At the ML-r2SCANh level, monoclinic Bi23MoSe30S6 [No. 8] shows a static ε_r of 54.2.
At the ML-r2SCAN meta-GGA level, the (001) surface of Ca24Mg2Ti4Zn3 [Cm] shows a WF of 2.87 eV.
At the ML-r2SCAN with HSE06 band edges level, K on Ge(111) (remark: this method failed a lab check) shows an n-SBH of 0.75 eV.
At the ML-r2SCAN meta-GGA level, amorphous Ta51Y18B31 alloy (remark: a learned potential made the glass) shows a formation energy of -0.08 eV atom⁻¹.
According to ML-r2SCAN meta-GGA, In4Sb2As2Se3S9 [P-1] has a high-frequency dielectric constant ε_∞ (r2SCAN) of 8.2.
At the ML-HSE06 hybrid DFT level, N6H6S4 [P21/m] shows a predicted bandgap of 3.45 eV.
According to ML-r2SCAN meta-GGA, Na2Fe4CuB2Se6 [Cmcm] has a bulk modulus K of 39.4 GPa.
At the ML model of a dielectric-dependent hybrid + SOC level, the SrSnO3/YIn0.75Sc0.25O3 interface on a (001) BaTiO3 substrate (remark: this method failed a lab check) shows a barrier height for holes going from the first layer to the second layer of -0.79 eV.